Surrogate-model predictions

crystal; space group; system; functional; remark; result
zinc-blende GaAs; -; Te substituting for As next to the Ti_Ga substitutional defect; estimated HSE06; -; binding energy with the Fermi level at mid-gap 0.15 eV
beta-Ga2O3; C2/m; substitutional Y on the Ga sublattice paired with an O vacancy; ML-HSE06; -; pair binding energy for a Fermi level at the conduction band's bottom -0.02 eV
Hf0.5Zr0.5O2 in hafnia's polar orthorhombic form, with Hf and Zr in alternate (001) planes; -; complex of barium on the zirconium site and a Mg_Zr substitution; ML-estimated HSE06; shallow levels aren't counted; (0/-2) level measured from the valence band maximum 1.39 eV
alpha-Al2O3; R-3c; complex of one K atom in an interstitial position and Si on the Al sublattice at nearest-neighbour separation; ML-estimated HSE06; -; Fermi-level-dependent binding energy at mid-gap -0.29 eV
wurtzite AlN; -; nearest-neighbor pair of an O_i interstitial and substitutional Fe on the Al sublattice; ML-predicted HSE06; shallow levels aren't counted; thermodynamic charge transition level (0/-2) from the valence band 2.95 eV
monoclinic ZrO2; -; 1NN complex of an interstitial C atom with O at a site normally held by Zr; surrogate HSE06; -; binding energy (positive if they attract) (O_Zr(-2) + C_i(-1) → O_Zr–C_i(-3)) 2.9 eV
sinoite (Si2N2O); -; Al on the Si sublattice directly beside a single Zn atom replacing Si; ML-predicted HSE06; shallow levels aren't counted; E(-1/-2) − E_VBM 1.85 eV
rutile GeO2; -; S on O moving with a neighbouring V_O, q = 0; estimated r2SCAN; -; hopping barrier for long-range diffusion 3.68 eV